Machine-learning estimates, not calculations

P6/mmm HfB2(10-11) on Fd-3m TiW(110) [bcc (110)] was studied in ML-predicted r2SCAN+rVV10, where its work of separation W_sep equals 4.73 J m⁻².

P63/mmc Tm(0001) on Pm-3m Ti3AlC(110) was studied in ML-predicted r2SCAN+rVV10, where its work of separation W_sep equals 3.5 J m⁻².

cubic Ca2Ta2O7(100)/monoclinic BiVO4(010) was studied in ML-predicted r2SCAN+rVV10, where its work of separation W_sep equals 1.21 J m⁻².

P42/mnm CoGa3(100) on Fd-3m YIr2(111) was studied in ML-predicted r2SCAN+rVV10, where its work of separation W_sep equals 3.88 J m⁻².